Rough figures, taken from calculations and perturbed at random

Calculations on the N(O)–N(O) pair in baddeleyite-type HfO2 with approximate HSE06 hybrid DFT yield a pair binding energy for (N(O)–N(O))[−2] from N(O)[−1] + N(O)[−1] (energy cost of separating the pair) of 0.07 eV.